# Learned estimates of DFT results for possibly hypothetical materials

scandium arsenate (C2/c), carbon substituting for arsenic / ML-r2SCAN with HSE06 band edges (remark: further charges may be stable) / transition level above valence band (+1/0): 1.22 eV
RbAgSe4 (P212121), I on Se's site / ML-r2SCAN+rVV10 with HSE06 band edges (remark: further charges may be stable) / transition level above valence band (+1/0): 0.72 eV
TePS (P2_13), fluorine substituting for sulfur / ML-DD-RSH-CAM (remark: further charges may be stable) / transition level above valence band (+1/0): 0.79 eV
La2TiS5 (Pnma), iron substituting for titanium / ML-HSE06 (remark: further charges may be stable) / transition level above valence band (+1/0): 0.01 eV
Zn2GeSiP4 (I-4), O on P's site / ML-r2SCAN with HSE06 band edges (remark: further charges may be stable) / transition level above valence band (+1/0): 0.85 eV
ZnSiAsP (I212121), Nb on Si's site / ML-r2SCAN with HSE06 band edges (remark: further charges may be stable) / transition level above valence band (+1/0): 0.62 eV
CuFe2Cl6 (Cc), tellurium substituting for chlorine / ML-r2SCAN+rVV10 with HSE06 band edges (remark: further charges may be stable) / transition level above valence band (+1/0): 0.66 eV
calcium molybdate (I4_1/a), lanthanum substituting for calcium / ML-HSE06 (remark: further charges may be stable) / transition level above valence band (+1/0): 4.05 eV
CdThTeO6 (P-31c), N on O's site / ML-HSE06 (remark: further charges may be stable) / transition level above valence band (+1/0): 1.21 eV
Nb2MoO8 (P1), vacant niobium site / ML-r2SCAN with HSE06 band edges (remark: further charges may be stable) / transition level above valence band (+1/0): 1.29 eV
C2H2CaO4 (P-1), B on C's site / ML-DD-RSH-CAM (remark: further charges may be stable) / transition level above valence band (+1/0): 2.90 eV
AgCd2AlS4 (I-42m), vanadium substituting for cadmium / ML-HSE06 (remark: further charges may be stable) / transition level above valence band (+1/0): 1.50 eV
Li7Mg4As2BrN8 (Cm), nitrogen on the arsenic site / ML-HSE06 (remark: further charges may be stable) / transition level above valence band (+1/0): 1.23 eV
bismuth oxide (Fdd2), vacant bismuth site / ML-HSE06 (remark: further charges may be stable) / transition level above valence band (+1/0): 0.88 eV
SrSnO3 (Pnma), Sb on Sn's site / ML-r2SCAN with HSE06 band edges (remark: further charges may be stable) / transition level above valence band (+1/0): 3.55 eV
In3CrS6 (R3), sulfur on the chromium site / ML-DD-RSH-CAM (remark: further charges may be stable) / transition level above valence band (+1/0): 1.24 eV
KScO2 (R-3m), scandium self-interstitial / ML-r2SCAN with HSE06 band edges (remark: further charges may be stable) / transition level above valence band (+1/0): 4.93 eV
NbSeCl3 (P2/c), interstitial H / ML-HSE06 (remark: further charges may be stable) / transition level above valence band (+1/0): 0.73 eV
Hf2TiO6 (C2/m), hydrogen interstitial / ML-HSE06 (remark: further charges may be stable) / transition level above valence band (+1/0): 3.73 eV
Rb4TeSe (P4/mmm), strontium substituting for rubidium / ML-r2SCAN+rVV10 with HSE06 band edges (remark: further charges may be stable) / transition level above valence band (+1/0): 2.59 eV
Ba5SrPb2Ti3SnO18 (P1), O vacancy / ML-DD-RSH-CAM (remark: further charges may be stable) / transition level above valence band (+1/0): 2.77 eV
YScO2Te (P2_1/m), vacant oxygen site / ML-r2SCAN with HSE06 band edges (remark: further charges may be stable) / transition level above valence band (+1/0): 1.47 eV
HfO2 (Pnma), interstitial Li / ML-r2SCAN with HSE06 band edges (remark: further charges may be stable) / transition level above valence band (+1/0): 4.90 eV
magnesium silicon phosphide (I-42d), arsenic substituting for silicon / ML-DD-RSH-CAM (remark: further charges may be stable) / transition level above valence band (+1/0): 1.83 eV